Estimates for ideal, clean interfaces

[estimated r²SCAN+rVV10] cubic CdSe(110) deposited on monoclinic Cu₂SiSe₃(010): work of separation = 0.37 J/m²